Approximate values from a learned model for known or invented materials (not calculations).

- Al3Hg3IrAu [P2, No. 3]: ML-r2SCAN (remark: without LO-TO splitting) highest Γ-point phonon frequency 358 1/cm
- melt-quenched amorphous Al0.44Ta0.32Hf0.24O1.94: ML-r2SCAN+rVV10 (remark: a learned potential made the glass) Young's modulus of elasticity 129 GPa
- GdSc31O48 [R-3, No. 148]: ML-r2SCAN B0 181 GPa
- YMg(100) (Pm-3m) on a ScAlN2(100) (Pmc2_1) [wurtzite (11-20)] substrate: ML-r2SCAN+rVV10 (remark: this method failed a lab check) W_sep 2.13 J/m^2
- Ge(SeO3)2 [P2_1/c, No. 14], H interstitial defect: ML-r2SCAN with HSE06 band edges (remark: further charges may be stable) transition level ε(0/-) measured from the VBM 4.10 eV
- Hf3Sc4Cu4Ge6Se19 [P2_1, No. 4]: ML-r2SCAN and r2SCAN+rVV10 ion-clamped dielectric constant 11.7
- Cmcm SrSn(001) on Pnma Sb2Se3(100): ML-r2SCAN+rVV10 with HSE06 band edges (remark: this method failed a lab check) Ec − EF at the interface 0.16 eV
- TaO2F [Imma, No. 74], paired F-on-O and O-on-F antisites, charge: 0: ML-r2SCAN defect formation energy E_form of a closely spaced antisite pair 0.76 eV
- Ti3B2 (101) [Cmcm, No. 63]: ML-r2SCAN work function 4.02 eV
- In2VO(P2O7) [P-1, No. 2], (010) facet, from the bulk band edges: ML-r2SCAN+U ionization potential 5.06 eV
- NaNbO3/KTaO3 heterojunction (substrate: PbZr0.75Sn0.25O3(001)): an ML model of a dielectric-dependent hybrid + SOC (remark: this method failed a lab check) conduction band offset of KTaO3 with respect to NaNbO3 0.37 eV
- SrSnN2 [P4/nmm], N on Sr's site: ML-HSE06 (remark: further charges may be stable) transition level ε(0/-) measured from the VBM 1.26 eV
- TlMnInCl4 [P2_13, No. 198]: ML-r2SCAN+U hole effective mass 4.3 m_0
- Cr3C2(001) (Pnma) on top of Rb2O(100) (Fm-3m): ML-r2SCAN+rVV10 with HSE06 band edges (remark: this method failed a lab check) Ec − EF at the interface 2.13 eV
- In0.25Ga0.75P/AlAs0.125Sb0.875 heterojunction (substrate: Hg0.375Mg0.625S(001)): ML-HSE06 + SOC (remark: this method failed a lab check) valence band offset of In0.25Ga0.75P with respect to AlAs0.125Sb0.875 -0.78 eV
- Zr3Se [Pnma, No. 62]: ML-HSE06 predicted energy band gap 0.00 eV